Estimates, from a fitted model

For each compound: ML-estimated band-gap energy [electronvolts]; ML-estimated hardness [GPa]
CsEuO$_{3}$ is 2.86, 4.0
EuAlAs$_{5}$HO$_{16}$ is 3.72, 6.7
Ta$_{2}$TiB$_{2}$O$_{10}$ is 3.58, 15
Hg$_{2.53}$La$_{0.47}$Sn$_{0.67}$Bi$_{2.33}$Se$_{8}$ is 0.90, 1.0
La$_{2}$SnS$_{5}$ is 1.50, 3.1
FeCr$_{2}$I$_{2}$O$_{11}$ is 1.58, 4.6
CrLa2(PbO2)6 is 2.04, 2.8
Cs$_{2}$AgBi$_{0.4}$Sb$_{0.6}$Br$_{6}$ is 2.14, 0.75
Rb$_{2}$Co(TeS$_{3}$)$_{2}$ is 1.83, 1.5
Rb0.3Cs1.7ZnGe3Se8 is 2.32, 1.9
CsPbI$_{2.38}$Cl$_{0.62}$ is 1.99, 0.44
Ca$_{4}$P$_{2}$Se$_{9}$ is 2.18, 2.1
Cu$_{0.12}$Co$_{2.88}$O$_{4}$ is 1.33, 12
Lu0.57Yb0.43VO4 is 3.63, 8
ScBr$_{0.06}$I$_{2.94}$O$_{9}$ is 4.39, 3.4
Re$_{0.1}$Mo$_{0.9}$O$_{3}$ is 2.24, 4.1
SrSn$_{2}$SeS$_{4}$ is 1.93, 1.8
Rb$_{3}$Pb is 0.59, 0.44
Ag$_{2}$S$_{4}$SiCd is 2.72, 1.9
PdAs2S4 is 1.49, 0.9
Na$_{3}$CaB$_{5}$O$_{10}$ is 4.46, 4.8
InBiS$_{3}$ is 1.39, 1.5
Sr$_{3}$Rh$_{4}$Pb$_{3}$S$_{12}$ is 1.09, 2.3
Ca$_{3}$InRhO$_{6}$ is 2.62, 6.9
Ba4CsAuO8 is 2.29, 4.1
Ru$_{0.4}$Fe$_{0.6}$Sb$_{2}$ is 0.07, 4.7
La$_{2}$I$_{2}$SeO$_{11}$ is 4.44, 3.1
Cu2Zn0.84Cd0.16SnS4 [I-4] is 1.48, 3.1
Lu$_{1.92}$EuPd$_{0.08}$S$_{4}$ is 1.83, 3.2
LiZnSb$_{0.6}$P$_{0.4}$ is 1.24, 4.3
Li2Pd0.8Ru3Pt0.2O8 is 0.18, 9
Eu$_{2}$Ti$_{3}$CdO$_{10}$ is 2.95, 10